Approximate values from a learned model for materials that may not exist (not simulated directly).

1. SnGe4Te4S (0001) surface (space group R3m): ML-DFT (r2SCAN) ionization energy 4.57 eV
2. M-dysprosium tantalate, T = 300 K: ML-DFT (r2SCAN) phonon thermal conductivity of the isotopically pure crystal 5.8 W/m·K